Formula & Space group & Case & Functional & Result \\
\hline
Co2FeSi & Fm-3m & (110) surface & ML-DFT-r2SCAN & meta-GGA (r2SCAN) adsorption energy for *O -0.48 eV \\
(01$\bar{1}$2)-oriented KThPt$_{4}$ surface & R$\bar{3}$m, rhombohedral & - & ML-RPBE & E$_{ads}$(H) from RPBE -0.59 eV \\
(110)-oriented W$_{3}$Nb surface & Pm$\bar{3}$n, cubic & - & ML-DFT-r2SCAN & *CO adsorption energy ΔE from r2SCAN -2.67 eV \\
PtAlGe & F-43m & (111) surface & ML-RPBE & CO adsorption energy (RPBE) -0.47 eV \\
(010)-oriented Gd$_{2}$Al$_{6}$Zn$_{3}$Si$_{2}$S$_{18}$ surface & P$\bar{1}$, triclinic & - & an ML model of the study of adsorption in HSE06+D4 (starting from r²SCAN's structures) & HSE06-D4 E$_{ad}$ of H -0.10 eV \\
Ta2Ti2CuGe3 & P21/c & (110) surface & ML-DFT-r2SCAN & meta-GGA (r2SCAN) adsorption energy for *H -0.92 eV \\
(001)-oriented Fe$_{12}$SnS$_{8}$In$_{3}$ surface & P4mm, tetragonal & - & ML-RPBE & NH$_{2}$ adsorption energy (RPBE) 0.31 eV \\
(10$\bar{2}$)-oriented La$_{4}$Si$_{6}$HgPd$_{10}$ surface & P2$_{1}$, monoclinic & - & an ML model of the study of adsorption in HSE06 (starting from r²SCAN's structures) & HSE06 adsorption energy of N -0.80 eV \\
(010)-oriented Au$_{2}$Be$_{3}$ surface & Cmcm, orthorhombic & - & an ML model of the study of adsorption in HSE06+D4 (starting from r²SCAN's structures) & HSE06-D4 E$_{ad}$ of O 0.22 eV \\
(10$\bar{1}$1)-oriented UGaSc surface & P$\bar{6}$2m, hexagonal & - & ML-DFT-r2SCAN & meta-GGA (r2SCAN) adsorption energy for *H -0.97 eV \\
(103)-oriented Cs$_{8}$As$_{2}$Se surface & Immm, orthorhombic & - & ML-RPBE & OH adsorption energy (RPBE) -0.88 eV \\
(100)-oriented zinc-blende HgO surface & - & - & ML-RPBE & COOH adsorption energy (RPBE) -0.12 eV \\
(11$\bar{2}$)-oriented Bi$_{4}$Sb$_{2}$Te$_{9}$ surface & C2/c, monoclinic & - & ML-DFT-r2SCAN & meta-GGA (r2SCAN) adsorption energy for *H 0.55 eV \\
(01$\bar{1}$2)-oriented RhSe$_{2}$ surface & P$\bar{3}$m1, trigonal & - & an ML model of the study of adsorption in HSE06+D4 (starting from r²SCAN's structures) & HSE06-D4 E$_{ad}$ of H -0.31 eV \\
(210)-oriented HfTaGa$_{2}$ surface & P2$_{1}$/m, monoclinic & - & ML-DFT-r2SCAN & *OH adsorption energy ΔE from r2SCAN -1.67 eV \\
V3Sb7 & Im-3m & (310) surface & ML-RPBE & HCOO adsorption energy (RPBE) -1.29 eV \\
(111)-oriented Tl$_{3}$Mo$_{15}$Se$_{19}$ surface & P2$_{1}$/m, monoclinic & - & ML-RPBE & E$_{ads}$(Cl) from RPBE -0.40 eV \\
(110)-oriented BiSb surface & F$\bar{4}$3m, cubic & - & an ML model of the study of adsorption in HSE06 (starting from r²SCAN's structures) & HSE06 adsorption energy of H 0.60 eV \\
(10$\bar{1}$3)-oriented YZr$_{6}$NbN$_{8}$ surface & P3m1, trigonal & - & ML-RPBE & E$_{ads}$(N) from RPBE -0.96 eV \\
CuZr4S8 & F-43m & (111) surface & ML-RPBE & E$_{ads}$(O) from RPBE -0.07 eV \\
(001)-oriented Ta$_{11}$V$_{4}$ surface & P4$_{2}$/mnm, tetragonal & - & ML-RPBE & E$_{ads}$(O) from RPBE -2.70 eV \\
(001)-oriented Zr$_{3}$BS$_{2}$ surface & C2/m, monoclinic & - & ML-RPBE & E$_{ads}$(N) from RPBE -1.18 eV \\
(111)-oriented PtFe surface & P2$_{1}$3, cubic & - & ML-RPBE & CO adsorption energy (RPBE) -1.31 eV \\
GaPO4 & Cmmm & (010) surface & ML-BEEF-vdW, on RPBE's structures & adsorption energy ΔE_H calculated with the BEEF-vdW functional 1.13 eV \\